ML-r2SCAN+rVV10 gives Pnma CuSbS2(100) on Pmc21 ScAlN2(100) [wurtzite (11-20)] (remark: this method failed a lab check) an ideal work of separation of 1.3 J/m2.

ML-r2SCAN+rVV10 predicts that PrCuS2(001) [P21/c] on top of MoTe2(0001) [P63/mmc] (remark: this method failed a lab check) has an ideal work of separation of 0.3 J/m2.

ML-r2SCAN+rVV10 gives LiGa(111) [Fd-3m] on top of CoRhO3(110) [Pnma] (remark: this method failed a lab check) an ideal work of separation of 2.9 J/m2.

ML-r2SCAN+rVV10 predicts that P21/c MoO2(10-1) on P63/mmc MoS2(0001) (remark: this method failed a lab check) has an ideal work of separation of 0.3 J/m2.

ML-r2SCAN+rVV10 gives KLaTe2(0001) [R-3m] on top of AlAs(110) [F-43m] (remark: this method failed a lab check) an ideal work of separation of 0.2 J/m2.

ML-r2SCAN+rVV10 predicts that Fm-3m CoSi2(110) on F-43m InP(110) (remark: this method failed a lab check) has an ideal work of separation of 1.8 J/m2.

ML-r2SCAN+rVV10 predicts that NiSi2(111) [Fm-3m] on top of CoCr2O4(111) [Fd-3m], lattice match 2 (remark: this method failed a lab check) has an ideal work of separation of 2.0 J/m2.

ML-r2SCAN+rVV10 gives AlN(10-10) [P63mc] on top of Bi2Se3(0001) [R-3m] (remark: this method failed a lab check) an ideal work of separation of 0.5 J/m2.

ML-r2SCAN+rVV10 gives Y2Ti2O7(110) [Fd-3m] on top of GeSe(001) [Pnma] (remark: this method failed a lab check) an ideal work of separation of 0.5 J/m2.

ML-r2SCAN+rVV10 gives BeTe(110) [F-43m] on top of BaNiO3(11-20) [P63/mmc] (remark: this method failed a lab check) an ideal work of separation of 1.4 J/m2.

ML-r2SCAN+rVV10 predicts that NbIr(100) [P4/mmm] on top of YSi2(10-10) [P6/mmm] (remark: this method failed a lab check) has an ideal work of separation of 4.7 J/m2.

ML-r2SCAN+rVV10 predicts that KCl(100) [Fm-3m] on top of Na3AgO2(001) [Ibam] (remark: this method failed a lab check) has an ideal work of separation of 0.5 J/m2.

ML-r2SCAN+rVV10 predicts that Ti2GaN(0001) [P63/mmc] on top of Cu(110) [Fm-3m], lattice match 4 (remark: this method failed a lab check) has an ideal work of separation of 4.2 J/m2.

ML-r2SCAN+rVV10 predicts that NaCl(110) [Fm-3m] on top of GeSe2(010) [Ibam] (remark: this method failed a lab check) has an ideal work of separation of 0.2 J/m2.

ML-r2SCAN+rVV10 predicts that Pm-3m ScPt(110) on P21/c TaON(100) (remark: this method failed a lab check) has an ideal work of separation of 2.1 J/m2.

ML-r2SCAN+rVV10 predicts that Na2S(111) [Fm-3m] on top of Ba4As2O(101) [I4/mmm] (remark: this method failed a lab check) has an ideal work of separation of 0.6 J/m2.

ML-r2SCAN+rVV10 predicts that MoO2(101) [P42/mnm] on top of GdNbO4(010) [C2/c] (remark: this method failed a lab check) has an ideal work of separation of 1.9 J/m2.

ML-r2SCAN+rVV10 predicts that AgInSe2(110) [I-42d] on top of PbCl2(101) [Pnma] (remark: this method failed a lab check) has an ideal work of separation of 0.4 J/m2.

ML-r2SCAN+rVV10 gives SrNb4O6(001) [P4/mmm] on top of LaGaO3(001) [Pnma], lattice match 2 (remark: this method failed a lab check) an ideal work of separation of 1.5 J/m2.

ML-r2SCAN+rVV10 predicts that CoCr2O4(110) [Fd-3m] on top of TiN(100) [Fm-3m] (remark: this method failed a lab check) has an ideal work of separation of 1.9 J/m2.

ML-r2SCAN+rVV10 gives BaTiO3(110) [P4mm] on top of Sb2AsS2(20-1) [C2/m] (remark: this method failed a lab check) an ideal work of separation of 0.5 J/m2.

ML-r2SCAN+rVV10 predicts that Fm-3m SrO(100) on R-3m MgAl2Se4(0001) (remark: this method failed a lab check) has an ideal work of separation of 0.3 J/m2.

ML-r2SCAN+rVV10 predicts that P-3m1 Ag2F(01-11) on Fm-3m TbN(100) (remark: this method failed a lab check) has an ideal work of separation of 1.5 J/m2.

ML-r2SCAN+rVV10 gives Li(100) [Im-3m] on top of Te4O9(0001) [R-3] (remark: this method failed a lab check) an ideal work of separation of 3.5 J/m2.